Q: What does ML-r2SCAN give for non-crystalline magnesium indium oxide (In/(Mg+In) = 0.48) (remark: a learned potential made the glass)?
A: The static dielectric constant is 13.

Task: estimate the ML-r2SCAN result for non-crystalline indium silicon aluminum oxide (In0.76Si0.16Al0.08O1.58) (remark: a learned potential made the glass).
Answer: static dielectric constant 14

Q: What does ML-r2SCAN give for non-crystalline As-Se-Ge-Sb (38 at.% Se, 15 at.% Ge and 9 at.% Sb, balance As) (remark: a learned potential made the glass)?
A: The static dielectric constant is 14.

Q: What does ML-r2SCAN give for amorphous Bi8S59Se33 (remark: a learned potential made the glass)?
A: The static dielectric constant is 8.

Q: What does ML-r2SCAN give for non-crystalline indium germanium oxide (Ge/(In+Ge) = 0.41) (remark: a learned potential made the glass)?
A: The static dielectric constant is 13.

Q: What does ML-r2SCAN give for non-crystalline Se-Ge-Ga (37 at.% Ge and 25 at.% Ga, balance Se) (remark: a learned potential made the glass)?
A: The static dielectric constant is 17.

Task: estimate the ML-r2SCAN result for non-crystalline gallium silicon indium oxide (Ga0.82Si0.09In0.09O1.545) (remark: a learned potential made the glass).
Answer: static dielectric constant 11

Q: What does ML-r2SCAN give for amorphous Si78Zr12La10 oxynitride with 16% N (remark: a learned potential made the glass)?
A: The static dielectric constant is 8.

Q: What does ML-r2SCAN give for non-crystalline Se-Te-As (43 at.% Te and 13 at.% As, balance Se) (remark: a learned potential made the glass)?
A: The static dielectric constant is 22.

Task: estimate the ML-r2SCAN result for non-crystalline tin aluminum magnesium oxide (Al/(Sn+Al+Mg) = 0.23, Mg/(Sn+Al+Mg) = 0.19) (remark: a learned potential made the glass).
Answer: static dielectric constant 13

Task: estimate the ML-r2SCAN result for non-crystalline tellurium lead oxide (Pb/(Te+Pb) = 0.43) (remark: a learned potential made the glass).
Answer: static dielectric constant 21

Task: estimate the ML-r2SCAN result for non-crystalline Si-N-O (30 at.% N and 7 at.% O, balance Si, ρ = 2.511 g/cm³) (remark: a learned potential made the glass).
Answer: static dielectric constant 12

Task: estimate the ML-r2SCAN result for non-crystalline silicon phosphorus aluminum potassium oxide (Si0.76P0.11Al0.08K0.05O1.94) (remark: a learned potential made the glass).
Answer: static dielectric constant 4.3

Task: estimate the ML-r2SCAN result for non-crystalline indium niobium tin oxide (Nb/(In+Nb+Sn) = 0.22, Sn/(In+Nb+Sn) = 0.14) (remark: a learned potential made the glass).
Answer: static dielectric constant 18

Task: estimate the ML-r2SCAN result for amorphous In56As28Zn11Al5 oxide (remark: a learned potential made the glass).
Answer: static dielectric constant 13

Q: What does ML-r2SCAN give for amorphous Sr48Si34Co18 oxide (remark: a learned potential made the glass)?
A: The static dielectric constant is 11.

Task: estimate the ML-r2SCAN result for amorphous Mg37Zn35In18Ga10 oxide (remark: a learned potential made the glass).
Answer: static dielectric constant 12

Task: estimate the ML-r2SCAN result for non-crystalline Hf-S-Ag-P (23 at.% S, 18 at.% Ag and 10 at.% P, balance Hf) (remark: a learned potential made the glass).
Answer: static dielectric constant 19

Q: What does ML-r2SCAN give for non-crystalline HfAlSiON (20.8 at.% Hf, 10.8 at.% Al, 6.9 at.% Si, 41.2 at.% O and 20.3 at.% N) (remark: a learned potential made the glass)?
A: The static dielectric constant is 16.

Q: What does ML-r2SCAN give for non-crystalline gallium tungsten indium oxide (Ga0.83W0.1In0.07O1.65) (remark: a learned potential made the glass)?
A: The static dielectric constant is 12.

Q: What does ML-r2SCAN give for amorphous Zr58Si37Hf5 oxide (remark: a learned potential made the glass)?
A: The static dielectric constant is 14.

Q: What does ML-r2SCAN give for amorphous Ti89Mg11 oxide (remark: a learned potential made the glass)?
A: The static dielectric constant is 30.

Task: estimate the ML-r2SCAN result for amorphous Si48Zr30Al22 oxide (remark: a learned potential made the glass).
Answer: static dielectric constant 8

Q: What does ML-r2SCAN give for amorphous Ti57Ta36Si7 oxide (remark: a learned potential made the glass)?
A: The static dielectric constant is 22.

Q: What does ML-r2SCAN give for non-crystalline Se-Sb-Ta-Sn (18 at.% Sb, 13 at.% Ta and 12 at.% Sn, balance Se) (remark: a learned potential made the glass)?
A: The static dielectric constant is 27.

Task: estimate the ML-r2SCAN result for non-crystalline indium zinc magnesium oxide (Zn/(In+Zn+Mg) = 0.3, Mg/(In+Zn+Mg) = 0.11) (remark: a learned potential made the glass).
Answer: static dielectric constant 15

Q: What does ML-r2SCAN give for amorphous Si79Al21 oxynitride with 20% N (remark: a learned potential made the glass)?
A: The static dielectric constant is 5.4.

Q: What does ML-r2SCAN give for amorphous Co63Si23Al12Zr2 oxide (remark: a learned potential made the glass)?
A: The static dielectric constant is 10.

Task: estimate the ML-r2SCAN result for non-crystalline TaMgHfZrON (18.9 at.% Ta, 6.6 at.% Mg, 4.6 at.% Hf, 3 at.% Zr, 62.1 at.% O and 4.7 at.% N) (remark: a learned potential made the glass).
Answer: static dielectric constant 19

Q: What does ML-r2SCAN give for non-crystalline tin zinc gallium oxide (Zn/(Sn+Zn+Ga) = 0.25, Ga/(Sn+Zn+Ga) = 0.08) (remark: a learned potential made the glass)?
A: The static dielectric constant is 14.

Task: estimate the ML-r2SCAN result for non-crystalline Ti-Se-Te-Sb (26 at.% Se, 23 at.% Te and 14 at.% Sb, balance Ti) (remark: a learned potential made the glass).
Answer: static dielectric constant 25

Task: estimate the ML-r2SCAN result for amorphous Zn94N6 oxide (remark: a learned potential made the glass).
Answer: static dielectric constant 12